At the ML-r²SCAN+U level, YBiAl₂Mo₂O₁₂ (Pc, #7) shows a bulk modulus K of 176 GPa.
According to ML-r²SCAN+rVV10, Sm₂PbTe (I4₁/amd, #141) has a bulk modulus K of 58 GPa.